Machine-learning estimates, not calculations

1. α-Al2O3, one H atom in an interstitial position in the first coordination shell of the Na-on-Al substitution: ML-estimated HSE06 binding energy for all-neutral constituents 6.17 eV
2. 3C-SiC, P substituting for Si as a nearest neighbour of Cl on the C sublattice: surrogate HSE06 (remark: shallow levels aren't counted) energy of the +2/+1 transition above the valence band top 2.04 eV
3. ZrO2 [P42/nmc], interstitial Co atom with charge +2, tetragonal: ML-r2SCAN migration barrier 2.26 eV
4. wurtzite AlN, substitutional N on the Al site in the first coordination shell of substitutional Mn on the Al site: ML-estimated HSE06 binding energy evaluated at mid-gap 0.76 eV